Rough figures, taken from calculations and perturbed at random

crystal & symmetry & case & functional & remark & result \\
\hline
rutile tin dioxide & P42/mnm & In–Zn defect pair (In_Sn–Zn_Sn) & approximate HSE06 & the host may rearrange around In_Sn–Zn_Sn(0) & pairing energy (neutral defects, positive means attraction) 1.78 eV \\
Ru & P63/mmc & O migration by the interstitial mechanism, hcp & approximate r2SCAN & - & migration energy along [0 0 1] 1.23 eV \\
HZO & Pc & F–W defect pair (F_O–W_Hf), chemically ordered alloy & approximate HSE06 & - & pairing energy (neutral defects, positive means attraction) 1.05 eV \\
gallium nitride & - & Cd–Mg defect pair (Cd_Ga–Mg_Ga) & approximate HSE06 & - & pairing energy (neutral defects, positive means attraction) 0.27 eV \\